Machine-learning estimates for possibly hypothetical materials (not calculations)

Formula & Symmetry & Functional & Result \\
\hline
ordered Sc$_2$SiAs$_{0.125}$P$_{0.875}$ & P4/mmm, #123 & ML-r2SCAN+rVV10 & reflectivity (450 nm) 43.6 % \\
Al$_2$Cs$_6$B$_4$Te$_3$O$_{21}$ & R3m, #160 & ML-r2SCAN+U & predicted band gap in the presence of spin-orbit coupling 3.27 eV \\
Zr$_5$O$_2$ & C2/c, #15 & ML-DFT (r2SCAN) & real part ε$_1$ of the complex permittivity for 633 nm light 4.3 \\
Ta$_3$Bi$_5$O$_{15}$ & Pc, #7 & ML-hybrid DFT (HSE06) & predicted spin-orbit-corrected direct band-gap energy 3.56 eV \\
ordered Mg$_{0.5}$Zn$_{1.5}$GeSeS$_3$ & P4$_2$/mmc, #131 & ML-r2SCAN+rVV10 & electron effective mass for density of states calculations 0.32 m_0 \\
HfGeSc$_4$ & C2/m, #12 & ML-DFT (r2SCAN) & maximum plasma frequency 2.35 eV \\
Pd$_4$In$_6$Sc$_{11}$ & P2$_1$, #4 & ML-DFT (r2SCAN) & Debye characteristic temperature 310 K \\
Zn$_8$Pt$_3$Ni & P2/m, #10 & ML-DFT (r2SCAN) & interband ε$_2$ at 2 eV 13.2 \\